Estimated by a model fitted to DFT

compound & space group & case & theory & remark & result \\
\hline
zircon, ZrSiO4 & - & Ti at a site normally held by Si and P at a site normally held by Si on neighbouring sites & ML-predicted HSE06 & shallow levels aren't counted & CBM-referenced depth of ε(0/-1) 0.55 eV \\
diamond & - & nearest-neighbor pair of a P atom occupying a C site and Ag at a C site & ML-estimated HSE06 & shallow levels aren't counted & depth of the -1/-2 level below the CBM 1.55 eV \\
monoclinic ZrO2 & P21/c & Al substituting for Zr next to Cu at an interstitial site & surrogate HSE06 & shallow levels aren't counted & distance of the +2/+1 level below the conduction band 4.44 eV \\